| crystal | method | remark | result |
|---|---|---|---|
| Ga3Au/a-HfO2 | ML-r2SCAN meta-GGA | a learned potential made the glass | work of adhesion Wad for rigid separation 0.9 J/m2 |
| film of Ru(10-11) on BaHI(001) | ML-r2SCAN+rVV10 with HSE06 band edges | this method failed a lab check | barrier height ΦBn 1.3 eV |